- TiNb3Te6 (P6_322): ML-PBEsol ρ(300 K) 131 μΩ cm